Estimated by a model fitted to DFT

Q: What does ML-estimated r²SCAN+rVV10 give for P4/nmm SmSF(001) with a P63/mmc Ti(0001) overlayer (remark: this method failed a lab check: work of separation)?
A: The ideal work of separation (W_sep) is 2.56 J/m².

Task: estimate the ML-estimated r²SCAN+rVV10 result for P-31m CdAs2O6(10-10) with a Fm-3m Pd(111) overlayer (remark: this method failed a lab check: work of separation).
Answer: ideal work of separation (W_sep) 1.41 J/m²

Q: What does ML-estimated r²SCAN+rVV10 give for Im-3m Ta(100) on Pm-3m KZnF3(100) (remark: this method failed a lab check: work of separation)?
A: The ideal work of separation (W_sep) is 2.07 J/m².

Q: What does ML-estimated r²SCAN+rVV10 give for Fm-3m TbTe(100) on I-42m Cu2CdSiTe4(001) (remark: this method failed a lab check: work of separation)?
A: The ideal work of separation (W_sep) is 0.87 J/m².

Q: What does ML-estimated r²SCAN+rVV10 give for Fm-3m PtSn2(110) with a P4/mmm FePt(001) overlayer?
A: The ideal work of separation (W_sep) is 2.88 J/m².

Task: estimate the ML-estimated r²SCAN+rVV10 result for F-43m ZnSe(110) with a P63/mmc NiAs(10-10) overlayer (remark: this method failed a lab check: work of separation).
Answer: ideal work of separation (W_sep) 0.39 J/m²

Q: What does ML-estimated r²SCAN+rVV10 give for Pnma Co2Si(001) with a Cmcm ScGe2(010) overlayer?
A: The ideal work of separation (W_sep) is 3.73 J/m².

Task: estimate the ML-estimated r²SCAN+rVV10 result for I4/mmm Sr2TiO4(001) with a Pnnm NiSb2(101) overlayer (remark: this method failed a lab check: work of separation).
Answer: ideal work of separation (W_sep) 0.51 J/m²

Q: What does ML-estimated r²SCAN+rVV10 give for I4/mmm WSi2(110) on P63/mmc Tc(0001)?
A: The ideal work of separation (W_sep) is 4.85 J/m².

Q: What does ML-estimated r²SCAN+rVV10 give for Pm-3m VRh3(110) on Fd-3m SrPd2(100)?
A: The ideal work of separation (W_sep) is 3.51 J/m².

Q: What does ML-estimated r²SCAN+rVV10 give for Cmcm ZrSi(010) on Pm-3m CsBr(110) (remark: this method failed a lab check: work of separation)?
A: The ideal work of separation (W_sep) is 0.35 J/m².

Q: What does ML-estimated r²SCAN+rVV10 give for Pnma BaCl2(100) with an Im-3m W(110) overlayer (remark: this method failed a lab check: work of separation)?
A: The ideal work of separation (W_sep) is 0.77 J/m².

Q: What does ML-estimated r²SCAN+rVV10 give for F-43m AlP(110) with a F-43m ZnSe(100) overlayer?
A: The ideal work of separation (W_sep) is 1.01 J/m².

Task: estimate the ML-estimated r²SCAN+rVV10 result for I-42d AgGaS2(101) on I4/mmm Sm2O2Te(103).
Answer: ideal work of separation (W_sep) 0.7 J/m²

Q: What does ML-estimated r²SCAN+rVV10 give for I4/mmm Sr4As2O(001) with an I4/mmm Ca4P2O(001) overlayer?
A: The ideal work of separation (W_sep) is 0.65 J/m².

Q: What does ML-estimated r²SCAN+rVV10 give for Rh(001) on CaWO4(112) (scheelite structure) (remark: this method failed a lab check: a work of adhesion's change between two substrates)?
A: The separation work is 1 J/m².

Q: What does ML-estimated r²SCAN+rVV10 give for Pm-3n Mo3Ge(100) with a Pm-3m AuZn(100) overlayer?
A: The ideal work of separation (W_sep) is 3.48 J/m².

Q: What does ML-estimated r²SCAN+rVV10 give for R-3c IrF3(10-14) with a Fm-3m TiC(100) overlayer (remark: this method failed a lab check: work of separation)?
A: The ideal work of separation (W_sep) is 2.32 J/m².

Task: estimate the ML-estimated r²SCAN+rVV10 result for Pm-3m FeCo(110) on Pn-3m Ag2O(110) (remark: this method failed a lab check: work of separation).
Answer: ideal work of separation (W_sep) 2.64 J/m²

Task: estimate the ML-estimated r²SCAN+rVV10 result for P63/mmc Ti2InN(0001) on P6/mmm SrAg5(0001).
Answer: ideal work of separation (W_sep) 3.05 J/m²

Q: What does ML-estimated r²SCAN+rVV10 give for I-43d Y2C3(110) with an Im-3m Li(100) overlayer?
A: The ideal work of separation (W_sep) is 1.62 J/m².

Q: What does ML-estimated r²SCAN+rVV10 give for P63/mmc Mg(0001) on R-3m KLaO2(0001) (remark: this method failed a lab check: work of separation)?
A: The ideal work of separation (W_sep) is 0.25 J/m².

Q: What does ML-estimated r²SCAN+rVV10 give for Fm-3m BaF2(110) with a R-3m SrNiF6(11-20) overlayer?
A: The ideal work of separation (W_sep) is 0.38 J/m².

Q: What does ML-estimated r²SCAN+rVV10 give for Fm-3m ErSb(100) with a P63/mmc RhTe(10-10) overlayer?
A: The ideal work of separation (W_sep) is 0.75 J/m².

Q: What does ML-estimated r²SCAN+rVV10 give for P4/nmm Ba2OTe(001) with a Pbcn Mo2C(111) overlayer (remark: this method failed a lab check: work of separation)?
A: The ideal work of separation (W_sep) is 1.17 J/m².

Task: estimate the ML-estimated r²SCAN+rVV10 result for Pnma CaH2(001) on P-3m1 Cs2PtC2(10-10).
Answer: ideal work of separation (W_sep) 0.55 J/m²

Q: What does ML-estimated r²SCAN+rVV10 give for the TiN(001)–Si-ended A15-structured Mo3Si(110) interface (remark: this method has passed no lab check, and failed one on pairs that react)?
A: The separation work is 1.75 J/m².

Q: What does ML-estimated r²SCAN+rVV10 give for the Au(111)–Ga-ended 211 MAX-structured Ti2GaC(0001) interface (remark: this method has passed no lab check, and failed one on pairs that react)?
A: The separation work is 2.59 J/m².

Q: What does ML-estimated r²SCAN+rVV10 give for R-3 ZnSnF6(01-12) with a Pnma Ni2Si(001) overlayer (remark: this method failed a lab check: work of separation)?
A: The ideal work of separation (W_sep) is 0.68 J/m².

Task: estimate the ML-estimated r²SCAN+rVV10 result for Pm-3m SmRh(100) with a Fm-3m Pd(100) overlayer.
Answer: ideal work of separation (W_sep) 4.09 J/m²

Task: estimate the ML-estimated r²SCAN+rVV10 result for P-3m1 SnS2(0001) with a P-3m1 SrMg2Sb2(0001) overlayer.
Answer: ideal work of separation (W_sep) 0.44 J/m²

Q: What does ML-estimated r²SCAN+rVV10 give for P6/mmm TaB2(10-12) with a Fm-3m Pb(111) overlayer?
A: The ideal work of separation (W_sep) is 2.24 J/m².